Estimates, from a fitted model

Columns: ML-estimated band-gap energy [eV]; ML-estimated highest phonon frequency ω_max [cm⁻¹]; ML-estimated formation enthalpy [eV atom⁻¹]; ML-estimated room-temperature thermal conductivity [W/m·K]; ML-estimated melting temperature T_m [kelvins]
AgCSNBr0.008Cl0.002: 3.65 2179 0.24 0.87 530
O2 Te1 Y2: 2.18 496 -3.28 5.01 2300
O12 Rb1 Sb3 Se2: 3.85 905 -1.42 2.39 1100
RbSb3(TeO6)2: 3.76 848 -1.50 2.12 1200
Ho1 Na1 O3 Sr1: 5.75 521 -3.12 2.95 2000
Na0.03K1.57Zn1.25Sn0.98Se4: 2.07 271 -0.93 0.79 1000
Ba2 Co1 In1 S5: 1.68 376 -1.46 1.11 1500
CaAg2SnSe3S (P1): 1.48 326 -0.76 0.414 1100
Hg5 I2 O4: 2.14 556 -0.48 0.88 820
Gd0.4Y0.6AlO3 (Pnma): 7.20 760 -3.75 4.76 2200
PbBi0.98P0.02O2I: 2.42 535 -1.15 0.67 1000
Mn3Ta1.84Nb0.16O8: 3.07 820 -2.63 2.79 1800
V1.8Ta0.2O5: 2.16 1040 -2.39 2.74 1200
Mg2.55Mn0.45Cd2P4: 1.22 381 -0.50 1.81 1300
Pb3SI3Br0.95F0.05: 2.15 224 -0.67 0.278 780
Cd0.83Ni0.17S: 1.98 323 -0.68 2.05 1300
EuTmCuS2.5Se0.5: 1.86 300 -1.89 1.27 1500
Na1 O3 Pd2: 0.75 595 -0.93 6.6 1200
La0.5Bi1.5Te4O11: 3.40 770 -1.36 1.03 1100
hexagonal Se4 Sn1 W1 (P6_3/mmc): 0.79 295 -0.39 1.87 1100
EuCd2As0.03P1.97: 1.22 247 -0.76 3.27 1400
tetragonal K1 Ni2 O2 (I4/mmm): 1.28 594 -1.21 5.3 1400
Eu3 O13 P4 Si2: 3.10 1065 -2.95 3.09 1300
Hf1 Ho2 Se5: 0.81 231 -1.85 1.15 1800
Na2BaO2: 4.38 345 -2.07 3.49 1600
Cs2VAgO4: 2.86 877 -1.96 0.77 1100
TlCl3: 3.41 330 -0.82 0.77 440
Ag3O0.12S0.88Br: 1.13 332 -0.25 0.284 850
As2 Hg2 Se5: 1.59 271 -0.18 0.65 700
Dy2 Li1 O6 Ta1: 4.82 771 -3.43 2.23 2200
In0.61Ga0.39As0.2P0.8: 1.64 360 -0.40 7.3 1300
Li2SnHgSe3O: 1.59 561 -0.96 0.91 980